Crystal  Space group  Case  Method  Remark  Result
Sn(101)/MoTe2 monolayer  -  -  ML-r2SCAN+rVV10 with HSE06 band edges  this method failed a lab check  n-type Schottky barrier height 0.57 eV
Li10Mg13B3P9N6  P21/c  -  ML-evGW0  -  predicted band gap 3.03 eV
Ta3N5(110) [Cmcm] deposited on SrZrO3(100) [Pm-3m]  -  -  ML-r2SCAN+rVV10 with HSE06 band edges  -  VBM of the film relative to the substrate 1.47 eV
vanadium oxyphosphate  P4/n  titanium substituting for vanadium (Ti_V)  ML-HSE06 hybrid DFT  further charges may be stable  trap level E_t − E_v (1+/0) 0.64 eV
Ti3Mn5Al  P63/mcm  -  ML-HSE06 hybrid DFT  -  predicted band gap 0.00 eV
ordered ZnSe0.75S0.25  R3m  nickel substituting for zinc (Ni_Zn), growth conditions giving the lowest defect formation energy  ML-r2SCAN with HSE06 band edges  further charges may be stable  formation energy ΔE_f with the Fermi level at the center of the bandgap 0.41 eV
Bi(01-12)/GaTe monolayer  -  -  ML-r2SCAN+rVV10  -  unrelaxed work of adhesion 0.28 J m⁻²
Ir(001) coating on tungsten carbide-structured MoC(10−11)  -  -  ML-r2SCAN+rVV10  this method failed a lab check  W_sep 5.18 J m⁻²
Ta73Ti15Ni12 glass (at.%)  -  -  ML-r2SCAN meta-GGA  a learned potential made the glass; the modulus is about 15% above a fully relaxed glass's  Young's modulus 128 GPa
amorphous (SiO2)0.638(MgO)0.298(Ta2O5)0.064  -  -  ML-HSE06 hybrid DFT  a learned potential made the glass  predicted band gap including tail states 5.24 eV
NaBaAlO3  C2/c  -  ML-r2SCAN meta-GGA  -  hole effective mass m_h* 3.3 m₀
Sc2Ge3O9  P63/mcm  -  ML-r2SCAN meta-GGA  -  shear elastic modulus 55 GPa
amorphous Si0.52Ta0.38Y0.1O1.14N0.67  -  -  ML-r2SCAN meta-GGA  a learned potential made the glass  formation energy -2.22 eV atom⁻¹
Pt5Ga3 on top of Si(111), with Sc segregated at the interface  -  -  ML-r2SCAN meta-GGA  -  interface energy -0.76 J m⁻²
Sc6Ru2Al  Immm  -  ML-r2SCAN meta-GGA  -  predicted band gap 0.00 eV
TlS  P2/m  (10-2) surface  ML-r2SCAN+rVV10  -  ionisation energy 4.86 eV
La5YTe6  C2/m  -  ML-r2SCAN+rVV10  -  ΔE_f -1.78 eV atom⁻¹
Ti3GeO8  C222  tantalum substituting for titanium (Ta_Ti)  ML-HSE06 hybrid DFT  further charges may be stable  trap level E_t − E_v (1+/0) 3.83 eV
Te(10-10) [P3121] deposited on SrZn2P2(0001) [P-3m1]  -  -  ML-r2SCAN+rVV10 with HSE06 band edges  -  VBM of the film relative to the substrate -0.01 eV
AlAs0.125Sb0.875/InAs, pseudomorphic on InP(110)  -  -  ML-HSE06 + SOC  this method failed a lab check  VBM of the first layer relative to the second layer 0.21 eV
yttrium vanadate  I4/m  vanadium self-interstitial, growth conditions giving the lowest defect formation energy  ML-r2SCAN with HSE06 band edges  further charges may be stable  formation energy ΔE_f with the Fermi level at the center of the bandgap -0.07 eV
amorphous Sb19Ge10Te71  -  -  ML-r2SCAN with HSE06's shift  a learned potential made the glass; this method failed a lab check  predicted E_Tauc 0.54 eV
BaCu4P10  R3m  interchange of one P atom and one Cu atom, charge: 0  ML-r2SCAN+rVV10  -  antisite pair formation energy (nearby sites) 2.27 eV
BaSrMnSe3  Pnma  evaluated at temperature T = 300 K  ML-r2SCAN+rVV10  -  phonon thermal conductivity of the isotopically pure crystal 1.58 W/(m·K)